Predictions of a model fitted to DFT for materials that may not exist:

crystal, theory, remark, predicted optical gap E_opt from Tauc extrapolation [eV]
a-S₀.₅₆Sb₀.₂₃In₀.₁₃Se₀.₀₈, ML-r²SCAN with HSE06's shift, a learned potential made the glass; this method failed a lab check, 1.75
a-Sb₀.₄₈Ta₀.₃₆As₀.₁₆, ML-r²SCAN with HSE06's shift, a learned potential made the glass; this method failed a lab check, 1.63
a-Hf₀.₅₇Nb₀.₂₈Ge₀.₁₅Ox, ML-r²SCAN with HSE06's shift, a learned potential made the glass; this method failed a lab check, 4.43
a-Ta₀.₄₅Nb₀.₃₈Y₀.₀₉Si₀.₀₈Ox, ML-r²SCAN with HSE06's shift, a learned potential made the glass; this method failed a lab check, 4.41
a-Ta₀.₆₆Si₀.₁₈Zn₀.₁₆Ox, ML-r²SCAN with HSE06's shift, a learned potential made the glass; this method failed a lab check, 4.83
amorphous Al91Sr9 oxynitride with 45% N, ML-r²SCAN with HSE06's shift, a learned potential made the glass; this method failed a lab check, 4.14
a-La₀.₅₇Y₀.₃₃Zr₀.₁Ox, ML-r²SCAN with HSE06's shift, a learned potential made the glass; this method failed a lab check, 5.09
amorphous Hf69Mg25Sr6 oxynitride with 29% N, ML-r²SCAN with HSE06's shift, a learned potential made the glass; this method failed a lab check, 3.77